Q: What does ML-r2SCAN+rVV10 give for CaAl2Se2S2 (Cccm)?
A: The estimated least direct gap with spin-orbit coupling is 3.7 eV.

Q: What does ML-HSE06 give for Ca3Na2Sb2O9 (R32, #155)?
A: The estimated least direct gap with spin-orbit coupling is 4.4 eV.

Task: estimate the ML-r2SCAN result for TcCaO4Cl (Pmn21, #31).
Answer: estimated least direct gap with spin-orbit coupling 2.9 eV

Task: estimate the ML-HSE06 result for CTiO4 (P2/c, #13).
Answer: estimated least direct gap with spin-orbit coupling 4.1 eV